Surrogate-model predictions

Calculations on Y(0001) on OsB2(110) (ruthenium diboride structure) with ML-predicted r2SCAN+rVV10 (remark: this method has passed no lab check, and failed one on pairs that react) yield a work of separation of 4.1 J/m². Calculations on a cubic TaIr3(111)/post-perovskite CaPtO3(001) junction with ML-predicted r2SCAN+rVV10 (remark: this method failed a lab check: work of separation) yield a work of separation of 2.2 J/m². With ML-predicted r2SCAN+rVV10, we obtain for a hexagonal PtSb(10-11)/hexagonal CdS(10-10) junction (remark: this method failed a lab check: work of separation) a work of separation of 1.2 J/m². Calculations on Ru(0001)/BaF2(111) with ML-predicted r2SCAN+rVV10 (remark: this method failed a lab check: a work of adhesion's change between two substrates) yield a work of separation of 0.6 J/m². With ML-predicted r2SCAN+rVV10, we obtain for an α-Mg3Sb2(10-11)/trigonal CaMg2As2(10-11) junction a work of separation of 1.3 J/m². Calculations on a body-centered tetragonal In(110)/orthorhombic CaAg(111) junction with ML-predicted r2SCAN+rVV10 yield a work of separation of 1.5 J/m². With ML-predicted r2SCAN+rVV10, we obtain for I41/amd Mo2N(101) on Pm-3m Ni3Ge(111) a work of separation of 4.3 J/m². With ML-predicted r2SCAN+rVV10, we obtain for Pm-3m LaMg(110) on I4/mmm Pt2Si(101) a work of separation of 3.1 J/m².